ML-r²SCAN predicts that Rb2CuMg3F12 in Amm2 has a cell volume per atom of 14.1 Å³/atom.